{"compound": "a-Al₀.₄Hf₀.₃₃Ba₀.₂₇O₁.₅₃", "method": "ML-r2SCAN with HSE06's shift", "remark": "a learned potential made the glass; this method failed a lab check", "estimated optical band gap E_g from the Tauc plot [eV]": 5.58}
{"compound": "C₁₃H₁₀INO₄", "space_group": "P1̄", "method": "ML-r2SCAN+rVV10", "estimated band gap [eV]": 2.42}
{"compound": "C3H7ClOSn", "space_group": "P21/c", "method": "ML-HSE06", "estimated band gap [eV]": 4.70}
{"compound": "Si₀.₅Ge₀.₅/Si₀.₁₈₇₅Ge₀.₈₁₂₅ heterojunction, (110) orientation, at the in-plane lattice constant of Si₀.₇₅Ge₀.₂₅", "method": "ML-HSE06 with spin–orbit coupling", "remark": "this method failed a lab check", "valence band offset of the first layer with respect to the second layer [eV]": -0.33}
{"compound": "SiPt₄Al", "space_group": "Pmma", "method": "ML-r2SCAN", "ħω_p [eV]": 4.05}
{"compound": "Zn₂SnO₄(001) [spinel (100)] on an AlAs(100) substrate", "method": "ML-r2SCAN+rVV10", "remark": "this method failed a lab check", "work of interfacial separation [J m-2]": 2.13}
{"compound": "Yb₇BiCu₄Ir₄O₂₄", "space_group": "P1", "method": "ML-r2SCAN+U", "formation energy [eV atom⁻¹]": -2.10}
{"compound": "LiCuSe", "space_group": "R-3m", "method": "ML-r2SCAN+D4", "estimated band gap [eV]": 0.95}
{"compound": "C₄H₁₀N₃O₅P", "space_group": "P2₁/c", "method": "ML-r2SCAN0", "estimated band gap [eV]": 6.59}
{"compound": "Gd₄TaO₁₀", "space_group": "I4/m", "method": "ML-r2SCAN+U", "formation energy [eV atom⁻¹]": -3.27}
{"compound": "Ho(101̄0)/CaMg₂N₂(101̄1), coincidence cell 3", "method": "ML-r2SCAN+rVV10 with HSE06 band edges", "remark": "this method failed a lab check; 4f levels left out", "Schottky barrier to the conduction band [eV]": 1.08}
{"compound": "Cu₂Ag₃GePd₃O₆", "space_group": "P4₂/m", "system": "(101) surface", "method": "ML-RPBE", "E_ad of N using RPBE [eV]": 1.55}